Estimates for ideal, clean interfaces

## Immm Rb2PtS2(011) on R-3 CaSnO3(01-12)
ML-predicted r2SCAN+rVV10 results
work of separation per unit area: 0.52 J m-2

## Er(10-11) [P6₃/mmc] deposited on SrSn(001) [Cmcm]
ML-predicted r2SCAN+rVV10 results
work of separation per unit area: 1.6 J m-2

## film of Al₃Sc(111) on LaGaO₃(120)
ML-predicted r2SCAN+rVV10 results
remark: this method failed a lab check: a work of adhesion's change between two substrates
interface separation energy: 1.57 J m-2

## La₂O₂Se(0001) [P-3m1] deposited on SrMg₂N₂(10-11) [P-3m1]
ML-predicted r2SCAN+rVV10 results
work of separation per unit area: 0.75 J m-2

## LaPb₃(100) [Pm-3m] deposited on Co₂B(110) [I4/mcm]
ML-predicted r2SCAN+rVV10 results
work of separation per unit area: 3.11 J m-2

## Cu(100) [Fm-3m] deposited on MgPd(100) [Pm-3m]
ML-predicted r2SCAN+rVV10 results
work of separation per unit area: 3.06 J m-2

## CdS(110) [F-43m] deposited on BaTiO₃(110) [P4mm]
ML-predicted r2SCAN+rVV10 results
work of separation per unit area: 1.12 J m-2

## YPt₂(111) [Fd-3m] deposited on PdSb₂(111) [Pa-3]
ML-predicted r2SCAN+rVV10 results
work of separation per unit area: 2.78 J m-2